Predictions of a model fitted to DFT for real and hypothetical materials (not simulated directly):

With ML-HSE06+SOC, we obtain for In0.3125Al0.6875N/In0.125Al0.875N on Al0.1875Ga0.8125N(0001) (remark: this method failed a lab check) a hole barrier from In0.3125Al0.6875N into In0.125Al0.875N of 0.43 eV. Calculations on AlP0.375Sb0.625/Zn0.875Cd0.125S0.5Te0.5 on Al0.25Ga0.75Sb(110) with ML-HSE06+SOC (remark: this method failed a lab check) yield a hole barrier from AlP0.375Sb0.625 into Zn0.875Cd0.125S0.5Te0.5 of 0.50 eV. With ML-HSE06+SOC, we obtain for the InAs0.3125P0.6875/In0.625Ga0.375As heterojunction, (110) orientation, at the in-plane lattice constant of InP (remark: this method failed a lab check) a hole barrier from InAs0.3125P0.6875 into In0.625Ga0.375As of -0.26 eV. Calculations on the GaAs0.625Sb0.375/In0.3125Al0.6875As heterojunction, (110) orientation, at the in-plane lattice constant of In0.25Ga0.75As with ML-HSE06+SOC (remark: this method failed a lab check) yield a hole barrier from GaAs0.625Sb0.375 into In0.3125Al0.6875As of 0.75 eV. Calculations on the In0.75Ga0.25As0.5625Sb0.4375/In0.75Al0.1875Ga0.0625As heterojunction, (001) orientation, at the in-plane lattice constant of InAs with ML-HSE06+SOC (remark: this method failed a lab check) yield a hole barrier from In0.75Ga0.25As0.5625Sb0.4375 into In0.75Al0.1875Ga0.0625As of 0.42 eV. With ML-HSE06+SOC, we obtain for the Hg0.5625Zn0.3125Mg0.125Se/In0.25Al0.5625Ga0.1875As heterojunction, (110) orientation, at the in-plane lattice constant of GaSb (remark: this method failed a lab check) a hole barrier from Hg0.5625Zn0.3125Mg0.125Se into In0.25Al0.5625Ga0.1875As of -0.44 eV. With ML-HSE06+SOC, we obtain for the Hg0.125Mg0.875S/Si0.3125Ge0.6875 heterojunction, (110) orientation, at the in-plane lattice constant of Ge (remark: this method failed a lab check) a hole barrier from Hg0.125Mg0.875S into Si0.3125Ge0.6875 of -2.31 eV. With ML-HSE06+SOC, we obtain for the In0.3125Al0.3125Ga0.375N/Mg0.0625Cd0.125Zn0.8125O heterojunction, (0001) orientation, at the in-plane lattice constant of Al0.625Ga0.375N (remark: this method failed a lab check) a hole barrier from In0.3125Al0.3125Ga0.375N into Mg0.0625Cd0.125Zn0.8125O of 0.01 eV. Calculations on Ge/Si0.71875Ge0.28125 on Si(001) with ML-HSE06+SOC (remark: this method failed a lab check) yield a hole barrier from Ge into Si0.71875Ge0.28125 of 0.77 eV. With ML-HSE06+SOC, we obtain for the In0.25Ga0.75As/In0.25Al0.75As heterojunction, (001) orientation, at the in-plane lattice constant of GaAs (remark: this method failed a lab check) a hole barrier from In0.25Ga0.75As into In0.25Al0.75As of 0.42 eV. With ML-HSE06+SOC, we obtain for the GaAs0.0625P0.9375/In0.0625Ga0.9375As0.8125P0.1875 heterojunction, (110) orientation, at the in-plane lattice constant of AlP (remark: this method failed a lab check) a hole barrier from GaAs0.0625P0.9375 into In0.0625Ga0.9375As0.8125P0.1875 of -0.62 eV. With ML-HSE06+SOC, we obtain for the Si0.1875Ge0.6875Sn0.125/Si0.875Ge0.09375Sn0.03125 heterojunction, (001) orientation, at the in-plane lattice constant of Si0.75Ge0.25 (remark: this method failed a lab check) a hole barrier from Si0.1875Ge0.6875Sn0.125 into Si0.875Ge0.09375Sn0.03125 of 0.90 eV. Calculations on the Ge/In0.25Al0.75As heterojunction, (110) orientation, at the in-plane lattice constant of InP with ML-HSE06+SOC (remark: this method failed a lab check) yield a hole barrier from Ge into In0.25Al0.75As of 1.00 eV. With ML-HSE06+SOC, we obtain for the In0.9375Ga0.0625As/In0.3125Al0.5625Ga0.125P0.625Sb0.375 heterojunction, (110) orientation, at the in-plane lattice constant of InP (remark: this method failed a lab check) a hole barrier from In0.9375Ga0.0625As into In0.3125Al0.5625Ga0.125P0.625Sb0.375 of 0.17 eV. With ML-HSE06+SOC, we obtain for CdS0.375Se0.625/GaSb on InP(001) (remark: this method failed a lab check) a hole barrier from CdS0.375Se0.625 into GaSb of -1.74 eV. Calculations on the In0.125Ga0.875As/In0.4375Ga0.5625As0.8125P0.1875 heterojunction, (001) orientation, at the in-plane lattice constant of GaAs with ML-HSE06+SOC (remark: this method failed a lab check) yield a hole barrier from In0.125Ga0.875As into In0.4375Ga0.5625As0.8125P0.1875 of -0.01 eV. With ML-HSE06+SOC, we obtain for AlN0.5625Sb0.4375/MgS0.625Se0.375 on GaAs(110) (remark: this method failed a lab check) a hole barrier from AlN0.5625Sb0.4375 into MgS0.625Se0.375 of 2.30 eV. With ML-HSE06+SOC, we obtain for AlAs0.875Sb0.125/Hg0.0625Zn0.9375Te on GaSb(001) (remark: this method failed a lab check) a hole barrier from AlAs0.875Sb0.125 into Hg0.0625Zn0.9375Te of -0.02 eV. Calculations on In0.1875Ga0.8125As0.3125Sb0.6875/In0.25Al0.75As on InAs(110) with ML-HSE06+SOC (remark: this method failed a lab check) yield a hole barrier from In0.1875Ga0.8125As0.3125Sb0.6875 into In0.25Al0.75As of 0.67 eV. Calculations on the Al0.625Ga0.375P/In0.3125Ga0.6875P heterojunction, (110) orientation, at the in-plane lattice constant of GaAs with ML-HSE06+SOC (remark: this method failed a lab check) yield a hole barrier from Al0.625Ga0.375P into In0.3125Ga0.6875P of -0.26 eV. Calculations on the InSb/InP heterojunction, (001) orientation, at the in-plane lattice constant of InP0.25Sb0.75 with ML-HSE06+SOC (remark: this method failed a lab check) yield a hole barrier from InSb into InP of 0.65 eV. With ML-HSE06+SOC, we obtain for the Hg0.3125Cd0.6875S/In0.4375Al0.4375Ga0.125As heterojunction, (110) orientation, at the in-plane lattice constant of Si (remark: this method failed a lab check) a hole barrier from Hg0.3125Cd0.6875S into In0.4375Al0.4375Ga0.125As of -0.97 eV. With ML-HSE06+SOC, we obtain for the InP/Al0.75Ga0.25As0.125P0.875 heterojunction, (001) orientation, at the in-plane lattice constant of GaAs (remark: this method failed a lab check) a hole barrier from InP into Al0.75Ga0.25As0.125P0.875 of 0.38 eV. With ML-HSE06+SOC, we obtain for the GaAs0.75Sb0.25/AlP heterojunction, (001) orientation, at the in-plane lattice constant of GaP (remark: this method failed a lab check) a hole barrier from GaAs0.75Sb0.25 into AlP of 1.75 eV. With ML-HSE06+SOC, we obtain for the In0.25Ga0.75As0.1875Sb0.8125/Ge heterojunction, (001) orientation, at the in-plane lattice constant of InP (remark: this method failed a lab check) a hole barrier from In0.25Ga0.75As0.1875Sb0.8125 into Ge of 0.10 eV. Calculations on the In0.6875Ga0.3125As0.625Sb0.375/In0.625Al0.375As heterojunction, (001) orientation, at the in-plane lattice constant of GaSb with ML-HSE06+SOC (remark: this method failed a lab check) yield a hole barrier from In0.6875Ga0.3125As0.625Sb0.375 into In0.625Al0.375As of 0.38 eV. Calculations on In0.125Ga0.875As0.1875Sb0.8125/InAs0.5625P0.4375 on InP(001) with ML-HSE06+SOC (remark: this method failed a lab check) yield a hole barrier from In0.125Ga0.875As0.1875Sb0.8125 into InAs0.5625P0.4375 of 0.83 eV. With ML-HSE06+SOC, we obtain for the GaAs0.4375Sb0.5625/In0.875Ga0.125As0.625P0.375 heterojunction, (001) orientation, at the in-plane lattice constant of In0.75Ga0.25As (remark: this method failed a lab check) a hole barrier from GaAs0.4375Sb0.5625 into In0.875Ga0.125As0.625P0.375 of 0.54 eV. Calculations on the InAs0.375P0.625/In0.375Ga0.625As0.6875Sb0.3125 heterojunction, (110) orientation, at the in-plane lattice constant of GaAs with ML-HSE06+SOC (remark: this method failed a lab check) yield a hole barrier from InAs0.375P0.625 into In0.375Ga0.625As0.6875Sb0.3125 of -0.61 eV. With ML-HSE06+SOC, we obtain for the In0.4375Al0.3125Ga0.25Sb/In0.6875Al0.3125As0.5625Sb0.4375 heterojunction, (110) orientation, at the in-plane lattice constant of GaSb (remark: this method failed a lab check) a hole barrier from In0.4375Al0.3125Ga0.25Sb into In0.6875Al0.3125As0.5625Sb0.4375 of 0.44 eV. With ML-HSE06+SOC, we obtain for the In0.3125Ga0.6875As0.4375P0.5625/In0.1875Al0.8125As0.5625Sb0.4375 heterojunction, (110) orientation, at the in-plane lattice constant of AlAs0.875P0.125 (remark: this method failed a lab check) a hole barrier from In0.3125Ga0.6875As0.4375P0.5625 into In0.1875Al0.8125As0.5625Sb0.4375 of -0.55 eV. Calculations on Zn0.375Cd0.625Se/AlP0.125Sb0.875 on In0.498Ga0.502As(001) with ML-HSE06+SOC (remark: this method failed a lab check) yield a hole barrier from Zn0.375Cd0.625Se into AlP0.125Sb0.875 of -1.29 eV.